Q: What does ML-DFT (r2SCAN) give for Mg10Mn9Ga6Ge4W6 (C2/m)?
A: The width of hyperbolic range is 0.000 eV.

Task: estimate the ML-DFT (r2SCAN) result for Pb3Tl2Al3TbO12 (Pn-3m).
Answer: cohesive energy 5.06 eV/atom

Q: What does ML-DFT (r2SCAN) give for SnAlZn2Rh4 (Cm)?
A: The mean interband ε2 from 800 to 2500 nm is 20.7.

Task: estimate the ML-r2SCAN+rVV10 result for NbIr3 (100) (Pm-3m) covered by Bi2Ir2O7 (100) (Fd-3m).
Answer: shortest distance across 1.97 Å